Estimates from a network trained on simulations (not first-principles results)

ML-DFT (r2SCAN) predicts that B/Si site exchange in B2Ca4O11Si2 (space group C2) (charge: 0) has an energy cost of swapping two nearby atoms of 0.9 eV.
ML-DFT (r2SCAN) gives Hf2NiZn (space group P4/mmm) a K0 of 140 GPa.
ML-hybrid DFT (HSE06) gives N(S) in CdS (space group P6_3mc) (remark: further charges may be stable) a trap level Et − Ev (0/-) of 0.6 eV.
ML-DFT (r2SCAN) gives TbSnGe (space group Cmcm) a room-temperature resistivity of 19 μΩ·cm.